{"compound": "orthorhombic Ca5Pt2O10", "space_group": "#20", "method": "ML-DFT-r2SCAN", "remark": "without LO-TO splitting", "highest zone-center phonon [cm⁻¹]": 680}
{"compound": "tetragonal Ca3MgO8", "space_group": "#84", "method": "ML-r2SCANh", "remark": "without LO-TO splitting", "highest zone-center phonon [cm⁻¹]": 951}
{"compound": "non-crystalline Si–B–C (28 at.% Si, 42 at.% B and 30 at.% C, 2.788 g/cm3)", "method": "ML-r2SCAN+rVV10", "remark": "a learned potential made the glass", "formation energy [eV/atom]": 0.2}
{"compound": "orthorhombic Mn3MoPt", "space_group": "#63", "method": "ML-DFT-r2SCAN", "shear modulus [GPa]": 76}
{"compound": "orthorhombic NdY7As2P6", "space_group": "#65", "method": "ML-DFT-r2SCAN", "plasma frequency [eV]": 1.5}
{"compound": "triclinic Mn2Pd3Pt4", "space_group": "#2", "method": "ML-DFT-r2SCAN", "plasma frequency [eV]": 3.1}
{"compound": "monoclinic ZnMg2", "space_group": "#15", "method": "ML-r2SCAN+rVV10", "bulk modulus [GPa]": 51}
{"compound": "BaF2(111) [Fm-3m] on top of Na3P(10-10) [P63/mmc]", "method": "ML-r2SCAN+rVV10", "remark": "this method failed a lab check", "work of separation [J/m²]": 0.4}
{"compound": "tetragonal Hf2Ta2Ru", "space_group": "#139", "method": "ML-DFT-r2SCAN", "shear modulus [GPa]": 76}
{"compound": "cubic Mg6FeSn2", "space_group": "#225", "method": "ML-DFT-r2SCAN", "formation energy [eV per atom]": 0.0}
{"compound": "monoclinic SrCeNb9I21Br6", "space_group": "#15", "method": "ML-DFT-HSE06", "predicted band gap [eV]": 0.9}
{"compound": "SnO(001) [P4/nmm] on top of Ca3BiN(110) [Pm-3m]", "method": "ML-r2SCAN+rVV10", "remark": "this method failed a lab check", "work of separation [J/m²]": 0.5}
{"compound": "monoclinic HfZrP", "space_group": "#12", "method": "ML-DFT-r2SCAN", "phonon-limited resistivity at 300 K [μΩ cm]": 46}
{"compound": "tetragonal Mg2BeZn2Se5(001) surface", "space_group": "#119", "method": "ML-DFT-r2SCAN", "ionization energy [eV]": 6.1}
{"compound": "orthorhombic Ni13Zn3", "space_group": "#38", "method": "ML-DFT-r2SCAN", "formation energy [eV per atom]": -0.1}
{"compound": "orthorhombic Y2Ru4IrB4", "space_group": "#69", "method": "ML-DFT-r2SCAN", "plasma frequency [eV]": 3.2}